These calculated values have been blurred a little, so none is exact

- GaN, Li–Li complex (Li_Ga–Li_Ga): approximate HSE06 E_b for Li_Ga²⁻ + Li_Ga¹⁻ ⇌ (Li_Ga-Li_Ga)³⁻ (energy cost of separating the pair) -0.32 eV
- monoclinic ordered Hf0.5Zr0.5O2 [Pc, No. 7], Al–Mg complex (Al_Hf–Mg_Hf), ordered alloy: approximate HSE06 (remark: the host may rearrange around Al_Hf–Mg_Hf(-1)) E_b for Al_Hf⁰ + Mg_Hf¹⁻ ⇌ (Al_Hf-Mg_Hf)¹⁻ (energy cost of separating the pair) 1.6 eV
- InGaZnO4 [P2/m], Al on Ga's site next to a vacancy of O, an ordered alloy: approximate HSE06 E_b for neutral defects (energy cost of separating the pair) 0.56 eV
- polar orthorhombic HfO2 [Pca21, No. 29], substitutional N impurity at the O site: approximate HSE06 (remark: the host may rearrange around N_O(+7); N_O(+7) may not be converged; the host may rearrange around N_O(+5); N_O(+5) may not be converged) transition level ε(7+/5+) measured from the VBM 0.88 eV
- AlN, B hopping between interstitial positions, +3 charge state: approximate r2SCAN migration barrier in the (0 0 1) plane 0.55 eV
- 4H-SiC, B–S complex (B_C–S_C): approximate HSE06 E_b for B_C¹⁻ + S_C²⁺ ⇌ (B_C-S_C)¹⁺ (energy cost of separating the pair) 1.18 eV
- 2H-MoS2 [P63/mmc], P on S's site next to a vacancy of S: approximate HSE06 (remark: P_S–v_S(-2) has its parts in two layers) E_b for P_S¹⁻ + V_S¹⁻ ⇌ (P_S-V_S)²⁻ (energy cost of separating the pair) -0.37 eV
- InP, He hopping between interstitial positions, neutral: approximate r2SCAN E_m (3D) 0.56 eV
- ZnSe, Mo hopping between interstitial positions, +3 charge state, unpaired electrons: 3: approximate r2SCAN E_m (3D) 1.81 eV
- hexagonal WSe2 [P63/mmc, No. 194], As hopping between interstitial positions, bulk 2H, +1 charge state, unpaired electrons: 2: approximate r2SCAN (remark: r2SCAN's barrier changed by -0.17 eV from the smaller supercell to the larger, so it may not be converged in the cell's size) migration barrier in the (0 0 1) plane 0.15 eV
- anatase TiO2, Mg–vacancy complex (Mg_Ti–V_O): approximate HSE06 (remark: Mg_Ti–v_O(+2) is lower with its parts further apart; the host may rearrange around Mg_Ti–v_O(+2)) E_b for Mg_Ti⁰ + V_O²⁺ ⇌ (Mg_Ti-V_O)²⁺ (energy cost of separating the pair) 0.49 eV
- β-Ga2O3, Be–In complex (Be_Ga–In_Ga): approximate HSE06 E_b for Fermi energy at the conduction band edge (energy cost of separating the pair) -0.14 eV
- hexagonal La2O3 [P-3m1, No. 164], Zr–vacancy complex (Zr_La–V_La): approximate HSE06 (remark: the host may rearrange around Zr_La–v_La(-4); Zr_La–v_La(-4) may not be converged) E_b for Zr_La¹⁻ + V_La³⁻ ⇌ (Zr_La-V_La)⁴⁻ (energy cost of separating the pair) 0.55 eV
- monoclinic ZrO2, La–Mg complex (La_Zr–Mg_Zr): approximate HSE06 (remark: the host may rearrange around La_Zr–Mg_Zr(+1); a lower state of La_Zr–Mg_Zr(+1) may be missing; the host may rearrange around La_Zr(+2); the host may rearrange around Mg_Zr(+2)) E_b for Fermi level at the host's own trapped hole's level (energy cost of separating the pair) 0.8 eV
- alpha-quartz SiO2 [P3221, No. 154], As–Hf complex (As_Si–Hf_Si): approximate HSE06 (remark: As_Si–Hf_Si(-1) has rearranged away from the named sites; the host may rearrange around As_Si–Hf_Si(-1)) E_b for As_Si¹⁻ + Hf_Si⁰ ⇌ (As_Si-Hf_Si)¹⁻ (energy cost of separating the pair) 1.01 eV
- α-Al2O3 [R-3c], vacancy of Al next to interstitial H: approximate HSE06 (remark: v_Al can rearrange into a lower defect) E_b for neutral defects (energy cost of separating the pair) 6.37 eV
- ZnO, Sn–vacancy complex (Sn_Zn–V_O): approximate HSE06 E_b for neutral defects (energy cost of separating the pair) 1.38 eV
- C [Fd-3m], P on C's site next to Si on C's site: approximate HSE06 (remark: the host may rearrange around P_C–Si_C(-3)) transition level ε(1-/3-) measured from the VBM 5.54 eV
- zinc-blende GaAs [F-43m], Cu on Ga's site next to Zn on Ga's site: approximate HSE06 E_b for Cu_Ga⁰ + Zn_Ga¹⁻ ⇌ (Cu_Ga-Zn_Ga)¹⁻ (energy cost of separating the pair) 0.31 eV
- Si2N2O [Cmc21], C on N's site next to N on O's site: approximate HSE06 E_b for C_N⁰ + N_O⁰ ⇌ (C_N-N_O)⁰ (energy cost of separating the pair) 0 eV
- Si, P–Ni complex (P_Si–Ni_i): approximate HSE06 E_b for P_Si¹⁺ + Ni_i⁰ + e⁻ ⇌ (P_Si-Ni_i)⁰ (energy cost of separating the pair) 0.02 eV
- h-BN [P63/mmc, No. 194], Al–N complex (Al_B–N_B): approximate HSE06 transition level ε(1+/0) measured from the VBM 2.21 eV
- zircon-type ZrSiO4, Y–vacancy complex (Y_Zr–V_O): approximate HSE06 E_b for Fermi energy at mid-gap (energy cost of separating the pair) 0.88 eV
- tetragonal HfSiO4 [I41/amd, No. 141], F hopping between interstitial positions, zircon-type, -1 charge state: approximate HSE06 [0 0 1] migration barrier 0.37 eV
- alpha-quartz GeO2 [P3121], Hf on Ge's site next to a vacancy of Ge: approximate HSE06 (remark: v_Ge can rearrange into a lower defect) E_b for neutral defects (energy cost of separating the pair) 2.02 eV
- zinc-blende GaP [F-43m], Mg on Ga's site next to Te on P's site: approximate HSE06 E_b for Fermi energy at the conduction band edge (energy cost of separating the pair) 0.62 eV
- bixbyite In2O3 [Ia-3], Mo on In's site next to interstitial H: approximate HSE06 E_b for Mo_In³⁺ + H_i¹⁺ ⇌ (Mo_In-H_i)⁴⁺ (energy cost of separating the pair) -1.12 eV